Estimates for ideal, clean interfaces

## Pd(001) on NaF(001) (rock salt structure)
ML-estimated r²SCAN+rVV10 results
remark: this method failed a lab check: a work of adhesion's change between two substrates
interfacial cleavage energy: 0.5 J m⁻²

## I4/mcm Mo5Si3(100) on Fm-3m LaBi(100)
ML-estimated r²SCAN+rVV10 results
work of separation (WoS): 2.1 J m⁻²

## ThRh₃ (100) (Pm3̄m)/FePt (001) (P4/mmm) stack
ML-estimated r²SCAN+rVV10 results
work of separation (WoS): 5 J m⁻²

## Au (111) (Fm3̄m)/Ir₂P (100) (Fm3̄m) stack
ML-estimated r²SCAN+rVV10 results
work of separation (WoS): 3.1 J m⁻²

## Nb₅N₆ (0001) (P6₃/mcm)/YRh₂ (111) (Fd3̄m) stack
ML-estimated r²SCAN+rVV10 results
work of separation (WoS): 4.4 J m⁻²

## Ca (001) bonded to ZrC (110)
ML-estimated r²SCAN+rVV10 results
remark: this method has passed no lab check, and failed one on pairs that react
interfacial cleavage energy: 2.7 J m⁻²

## PbTiO₃ (110) (Pm3̄m)/LiBr (100) (Fm3̄m) stack
ML-estimated r²SCAN+rVV10 results
work of separation (WoS): 0.7 J m⁻²

## Ibam Ti6Ge5(010) on Pnma Cr3C(011)
ML-estimated r²SCAN+rVV10 results
work of separation (WoS): 4.9 J m⁻²

## Pm-3m ScRh3(111) on R-3m Ti5Al2C3(0001)
ML-estimated r²SCAN+rVV10 results
work of separation (WoS): 5 J m⁻²

## V₂AlC (0001) (P6₃/mmc)/Li₂ZrF₆ (101̄1) (P3̄1m) stack
ML-estimated r²SCAN+rVV10 results
remark: this method failed a lab check: work of separation
work of separation (WoS): 0.5 J m⁻²

## Hf (0001) (P6₃/mmc)/CdSnP₂ (110) (I4̄2d) stack
ML-estimated r²SCAN+rVV10 results
remark: this method failed a lab check: work of separation
work of separation (WoS): 2.9 J m⁻²

## Pnma YFeO3(100) on Pm-3m K3OI(100)
ML-estimated r²SCAN+rVV10 results
work of separation (WoS): 1.5 J m⁻²

## Cu (111) (Fm3̄m)/In₂Si₂O₇ (110) (C2/m) stack
ML-estimated r²SCAN+rVV10 results
remark: this method failed a lab check: work of separation
work of separation (WoS): 1.3 J m⁻²

## Pm-3m NdCd(100) on Fm-3m ThO2(110)
ML-estimated r²SCAN+rVV10 results
remark: this method failed a lab check: work of separation
work of separation (WoS): 1.8 J m⁻²

## Hf (0001) (P6₃/mmc)/AcH₂ (111) (Fm3̄m) stack
ML-estimated r²SCAN+rVV10 results
work of separation (WoS): 2.1 J m⁻²

## Im-3m Ta(110) on Fm-3m K2O(111)
ML-estimated r²SCAN+rVV10 results
remark: this method failed a lab check: work of separation
work of separation (WoS): 0.5 J m⁻²

## Ba₂ZrO₄ (110) (I4/mmm)/YScO₃ (110) (Pnma) stack
ML-estimated r²SCAN+rVV10 results
work of separation (WoS): 1.5 J m⁻²

## Hf₂Si (101) (I4/mcm)/NiGe (001) (Pnma) stack
ML-estimated r²SCAN+rVV10 results
work of separation (WoS): 3.3 J m⁻²

## Pt (111) (Fm3̄m)/ThNi₂ (101̄1) (P6/mmm) stack
ML-estimated r²SCAN+rVV10 results
work of separation (WoS): 4.2 J m⁻²

## B₆P (101̄1) (R3̄m)/SiC (110) (F4̄3m) stack
ML-estimated r²SCAN+rVV10 results
work of separation (WoS): 4.6 J m⁻²

## P63/mmc Ru(0001) on P63/mmc Sr(0001)
ML-estimated r²SCAN+rVV10 results
work of separation (WoS): 2.5 J m⁻²

## PtSn (101̄1) (P6₃/mmc)/BaNb₄O₆ (001) (P4/mmm) stack
ML-estimated r²SCAN+rVV10 results
work of separation (WoS): 1.4 J m⁻²

## TbAs (100) (Fm3̄m)/SrHg (111) (Pm3̄m) stack
ML-estimated r²SCAN+rVV10 results
work of separation (WoS): 1.1 J m⁻²

## In (101) (I4/mmm)/YH₂ (111) (Fm3̄m) stack
ML-estimated r²SCAN+rVV10 results
work of separation (WoS): 1.2 J m⁻²

## ZrRh₃ (110) (Pm3̄m)/SrSnO₃ (001) (Pnma) stack
ML-estimated r²SCAN+rVV10 results
remark: this method failed a lab check: work of separation
work of separation (WoS): 2.6 J m⁻²

## Os(0001) on NiSi(011) (MnP structure)
ML-estimated r²SCAN+rVV10 results
remark: this method has passed no lab check, and failed one on pairs that react
interfacial cleavage energy: 4.3 J m⁻²

## Al (001) bonded to Sr-terminated SrMoO₃ (001)
ML-estimated r²SCAN+rVV10 results
remark: this method has passed no lab check, and failed one on pairs that react
interfacial cleavage energy: 0.9 J m⁻²

## KHoS₂ (101̄4) (R3̄m)/InAs (110) (F4̄3m) stack
ML-estimated r²SCAN+rVV10 results
work of separation (WoS): 0.5 J m⁻²

## R-3c GaF3(01-12) on R-3m NaHF2(11-20)
ML-estimated r²SCAN+rVV10 results
work of separation (WoS): 1.2 J m⁻²

## Ta (110) (Im3̄m)/BeSiN₂ (100) (Pna2₁) stack
ML-estimated r²SCAN+rVV10 results
remark: this method failed a lab check: work of separation
work of separation (WoS): 3.3 J m⁻²

## K₂PtCl₄ (001) (P4/mmm)/Rb₂TeCl₆ (100) (Fm3̄m) stack
ML-estimated r²SCAN+rVV10 results
work of separation (WoS): 0.5 J m⁻²

## YCo₅ (101̄0) (P6/mmm)/GaF₃ (011̄2) (R3̄c) stack
ML-estimated r²SCAN+rVV10 results
remark: this method failed a lab check: work of separation
work of separation (WoS): 2 J m⁻²